A fitted model's guesses for known or invented materials.

## Sc₂FeCoGe₄ (Amm2)
ML-r2SCAN results
E_form: -0.42 eV/atom